Estimates for ideal, clean interfaces

ML-r2SCAN+rVV10 gives I4/mmm CaO2(001) on I41/a SrZnF4(001) an interface separation energy of 0.75 J/m².

ML-r2SCAN+rVV10 predicts that a film of cubic HfRu(110) on trigonal Si3N4(10-10) (remark: this method failed a lab check: work of separation) has an interface separation energy of 3.71 J/m².

ML-r2SCAN+rVV10 predicts that a film of orthorhombic Mo2C(101) on tetragonal CoPt(101) has an interface separation energy of 3.69 J/m².

ML-r2SCAN+rVV10 predicts that a film of tetragonal AgAlS2(110) on orthorhombic Sr2Sn(001) has an interface separation energy of 1.1 J/m².

ML-r2SCAN+rVV10 gives P63/mmc PdTe(10-10) on I-42d CuGaSe2(101) (remark: this method failed a lab check: work of separation) an interface separation energy of 0.46 J/m².

ML-r2SCAN+rVV10 gives a film of δ-Ni2Si(001) on hexagonal Pr(0001) an interface separation energy of 3.37 J/m².

ML-r2SCAN+rVV10 predicts that a film of hexagonal Ru(10-10) on hexagonal WC(10-11) has an interface separation energy of 5.45 J/m².

ML-r2SCAN+rVV10 predicts that a film of bcc Li(110) on cubic Ti2C(110) has an interface separation energy of 2.62 J/m².

ML-r2SCAN+rVV10 predicts that a film of MAX-phase Ti2GaN(10-10) on cubic Ir(100) has an interface separation energy of 3.66 J/m².

ML-r2SCAN+rVV10 predicts that a film of cubic YPt3(100) on cubic YIr2(100) has an interface separation energy of 4.35 J/m².

ML-r2SCAN+rVV10 gives the interface between Os(0001) and scheelite-type LiYF4(112) (remark: this method failed a lab check: a work of adhesion's change between two substrates) a work of interfacial separation per unit area of 0.66 J/m².

ML-r2SCAN+rVV10 gives a film of hexagonal Hf(0001) on tetragonal TiSb2(112) an interface separation energy of 3.29 J/m².